ML-r2SCAN predicts that Zr4FeN2 [Cmcm, orthorhombic] has an electrical resistivity times electron mean free path (ρ·λ) for transport along the best axis of 15.0 ×10⁻¹⁶ Ω m².
ML-r2SCAN+rVV10 predicts that Ba5GaSbAsP [P4/nmm, tetragonal] has an electrical resistivity times electron mean free path (ρ·λ) for transport along the best axis of 141 ×10⁻¹⁶ Ω m².
ML-r2SCAN+rVV10 gives Bi4As3S [Pm, monoclinic] an electrical resistivity times electron mean free path (ρ·λ) for transport along the best axis of 15.5 ×10⁻¹⁶ Ω m².
ML-r2SCAN predicts that Y2Pt4GeSi3 [P-4m2, tetragonal] has an electrical resistivity times electron mean free path (ρ·λ) for transport along the best axis of 10.2 ×10⁻¹⁶ Ω m².
ML-r2SCAN gives Al15Zn5Ni4Au8 [I4/mmm, tetragonal] an electrical resistivity times electron mean free path (ρ·λ) for transport along the best axis of 11.9 ×10⁻¹⁶ Ω m².
ML-r2SCAN predicts that Sc3CoSi3 [C2/m, monoclinic] has an electrical resistivity times electron mean free path (ρ·λ) for transport along the best axis of 26.9 ×10⁻¹⁶ Ω m².
ML-r2SCAN gives PbY2InO [P4/mmm, tetragonal] an electrical resistivity times electron mean free path (ρ·λ) for transport along the best axis of 15.7 ×10⁻¹⁶ Ω m².
ML-r2SCAN predicts that Mn4BiSb [Amm2, orthorhombic] has an electrical resistivity times electron mean free path (ρ·λ) for transport along the best axis of 18.4 ×10⁻¹⁶ Ω m².
ML-r2SCAN predicts that Sr3Zn3InGa6Sn3 [Cmc21, orthorhombic] has an electrical resistivity times electron mean free path (ρ·λ) for transport along the best axis of 18.3 ×10⁻¹⁶ Ω m².
ML-r2SCAN predicts that ScZr4Zn5 [P4/mmm, tetragonal] has an electrical resistivity times electron mean free path (ρ·λ) for transport along the best axis of 26.7 ×10⁻¹⁶ Ω m².
ML-r2SCAN gives Li2LaY6Ga9 [Fmmm] an electrical resistivity times electron mean free path (ρ·λ) for transport along the best axis of 22.8 ×10⁻¹⁶ Ω m².
ML-r2SCAN predicts that Ca4Pd7Ge2 [Pbam, orthorhombic] has an electrical resistivity times electron mean free path (ρ·λ) for transport along the best axis of 18.0 ×10⁻¹⁶ Ω m².
ML-r2SCAN predicts that Y3In4Ge4 [Immm, orthorhombic] has an electrical resistivity times electron mean free path (ρ·λ) for transport along the best axis of 16.9 ×10⁻¹⁶ Ω m².
ML-r2SCAN gives Mn5FGa2 [Pbam, orthorhombic] an electrical resistivity times electron mean free path (ρ·λ) for transport along the best axis of 17.5 ×10⁻¹⁶ Ω m².
ML-r2SCAN gives Au3Ga [Imm2, orthorhombic] an electrical resistivity times electron mean free path (ρ·λ) for transport along the best axis of 9.8 ×10⁻¹⁶ Ω m².
ML-r2SCAN gives Y5AgGa2 [I4/mcm, tetragonal] an electrical resistivity times electron mean free path (ρ·λ) for transport along the best axis of 32.5 ×10⁻¹⁶ Ω m².
ML-r2SCAN gives ScO5Zn [P4/mmm, tetragonal] an electrical resistivity times electron mean free path (ρ·λ) for transport along the best axis of 18.7 ×10⁻¹⁶ Ω m².
ML-r2SCAN predicts that Ti5VAl4 [P4/mmm, tetragonal] has an electrical resistivity times electron mean free path (ρ·λ) for transport along the best axis of 15.5 ×10⁻¹⁶ Ω m².
ML-r2SCAN+rVV10 gives MgInSn2S5 [Cmc21, orthorhombic] an electrical resistivity times electron mean free path (ρ·λ) for transport along the best axis of 30.3 ×10⁻¹⁶ Ω m².
ML-r2SCAN predicts that Nb4GaFe14Si3Ni [Cmmm, orthorhombic] has an electrical resistivity times electron mean free path (ρ·λ) for transport along the best axis of 17.9 ×10⁻¹⁶ Ω m².
ML-r2SCAN predicts that TiFeCoSn [P4/mmm, tetragonal] has an electrical resistivity times electron mean free path (ρ·λ) for transport along the best axis of 15.7 ×10⁻¹⁶ Ω m².
ML-r2SCAN gives Hf10Sn7 [P-31m] an electrical resistivity times electron mean free path (ρ·λ) for transport along the best axis of 18.0 ×10⁻¹⁶ Ω m².
ML-r2SCAN gives La7Pt2Ag [P4/mbm] an electrical resistivity times electron mean free path (ρ·λ) for transport along the best axis of 21.6 ×10⁻¹⁶ Ω m².
ML-r2SCAN predicts that ScMg2AlC [P4/mmm, tetragonal] has an electrical resistivity times electron mean free path (ρ·λ) for transport along the best axis of 18.4 ×10⁻¹⁶ Ω m².
ML-r2SCAN predicts that SrRhPt2 [R-3m, rhombohedral] has an electrical resistivity times electron mean free path (ρ·λ) for transport along the best axis of 12.7 ×10⁻¹⁶ Ω m².
ML-r2SCAN+rVV10 predicts that Sc8Sn3GeTe4 [P1] has an electrical resistivity times electron mean free path (ρ·λ) for transport along the best axis of 54.4 ×10⁻¹⁶ Ω m².
ML-r2SCAN+rVV10 gives In6ZnP5 [Pmmn, orthorhombic] an electrical resistivity times electron mean free path (ρ·λ) for transport along the best axis of 21.3 ×10⁻¹⁶ Ω m².
ML-r2SCAN gives Mn2Co2Ni2InGa [P-4m2] an electrical resistivity times electron mean free path (ρ·λ) for transport along the best axis of 12.3 ×10⁻¹⁶ Ω m².
ML-r2SCAN gives CaC4Bi3 [P4/mmm, tetragonal] an electrical resistivity times electron mean free path (ρ·λ) for transport along the best axis of 17.4 ×10⁻¹⁶ Ω m².
ML-r2SCAN gives PtGa2Sn3 [I4/mmm] an electrical resistivity times electron mean free path (ρ·λ) for transport along the best axis of 10.7 ×10⁻¹⁶ Ω m².
ML-r2SCAN predicts that HfSc2MnSi2Rh3 [P4/mbm, tetragonal] has an electrical resistivity times electron mean free path (ρ·λ) for transport along the best axis of 15.3 ×10⁻¹⁶ Ω m².
ML-r2SCAN gives PrNiGa [Pnma, orthorhombic] an electrical resistivity times electron mean free path (ρ·λ) for transport along the best axis of 18.4 ×10⁻¹⁶ Ω m².